| Formula | Space group | Method | Remark | Result |
|---|---|---|---|---|
| CaAl2SiS5 | C2/m | ML-r2SCAN | - | hole eff. mass 1.23 m₀ |
| crystalline CdNb electrode on a-SiO2 | - | ML-r2SCAN | a learned potential made the glass; this method failed a lab check | effective work function (EWF) 3.84 eV |
| ThOBr | R-3m | ML-HSE06 | - | predicted energy gap 0.87 eV |
| V3B2/cadmium sulfide (0001) | - | ML-r2SCAN | - | interfacial energy 0.77 J m-2 |